ML-DFT (r2SCAN) predicts that a film of CaTl on a-SiO₂ (remark: a learned potential made the glass) has a unrelaxed work of separation of 1.92 J/m².